Surrogate-model predictions

formula & theory & remark & work of separation [J m⁻²] \\
\hline
fluorite-type NiSi₂(110) on rhombohedral Fe₂O₃(01-12) & ML-r²SCAN+rVV10 & this method failed a lab check: work of separation & 1.34 \\
perovskite Ti₃AlC(111) on bcc V(110) & ML-r²SCAN+rVV10 & - & 5.31 \\